cubic AlRbK₂H₆ (space group Fm3̄m, #225) by ML-r²SCAN shifted to the HSE06 gap => photovoltaic efficiency limit of a 0.5 μm film from direct optical transitions 0.0 %
monoclinic Mo₃MnCe₈S₂O₂₈ (space group Cc, #9) by ML-r²SCAN+U shifted to the HSE06 gap => photovoltaic efficiency limit of a 0.5 μm film from direct optical transitions 19.7 %
MgCrO4 (space group Cmcm) by ML-r²SCAN shifted to the HSE06 gap+SOC => photovoltaic efficiency limit of a 0.5 μm film from direct optical transitions 0.8 %
NaGdCr2O8 (space group I-4m2) by ML-r²SCAN shifted to the HSE06 gap => photovoltaic efficiency limit of a 0.5 μm film from direct optical transitions 0.5 %